Machine-learning estimates for real and hypothetical materials (not first-principles results):

formula  space group  theory  remark  largest on-site spin moment (sphere-integrated) [Bohr magnetons]
magnesium nickel ruthenium arsenide (Mg2NiRuAs2)  Ibam  ML-r²SCAN  -  0.4
LaMnFeB2  I-4m2  ML-r²SCAN  -  2.3
MgCr6S8  R-3  ML-r²SCAN  -  2.9
Cs8Na3LiCr4H24  P-3m1  ML-r²SCAN  -  2.3
iridium chromium tantalum oxide (IrCrTaO6)  P42nm  ML-r2SCAN+U  -  2.4
Ba2SrNd2V4O14  Immm  ML-r2SCAN+U  4f moments left out  0.8
scandium tin molybdenum oxide (ScSnMoO6)  P42nm  ML-r2SCAN+U  -  0.6
HfCoB4  Cmmm  ML-r²SCAN  -  0.5
Mn-Ni-Ir compound MnNiIr2  Ama2  ML-r²SCAN  -  3.4
C4H2N2NiO5Se  P21  ML-r2SCAN+rVV10  -  1.6
FeCrTeO6  Pm  ML-r2SCAN+U  -  4.0
vanadium sulfide (V9S8)  P1  ML-r²SCAN  -  1.8
LuV4Co5Ni5Rh  P4/mmm  ML-r²SCAN  -  1.5
BaSrCu4V4O16  I-42d  ML-r2SCAN+U  -  0.7
CuPdP2O7  C2  ML-r2SCAN+U  -  0.8
La3Y3Ir3Pd2  P213  ML-r2SCAN+rVV10  -  0.2
lanthanum tantalum iron boride (La2TaFe5B2)  P4/mbm  ML-r²SCAN  -  2.2
MnRh14Nb  P-1  ML-r²SCAN  -  3.7
titanium molybdenum nitride (Ti3MoN5)  Cmcm  ML-r²SCAN  -  0.5
Ba-Mn-Rh-Zn compound BaMnRhZn2  I4/mmm  ML-r²SCAN  -  3.8
Rb12Ba3Zr2Fe2S15  Pmn21  ML-r2SCAN+rVV10  -  3.3
Zr2MnRhAs2  Ibam  ML-r²SCAN  -  3.4
Ti2CoIr  P4/mmm  ML-r²SCAN  -  1.6
Mo-Ni-Ir compound Mo3Ni2Ir3  Immm  ML-r²SCAN  -  0.4